- amorphous SiO2/HfO2 with a mixed-oxide dipole layer (75% Ge, 25% Nd): ML-r2SCAN (remark: a learned potential made the glass; this method failed a lab check; the HfO2 is largely crystalline) threshold voltage shift ΔVth -0.20 V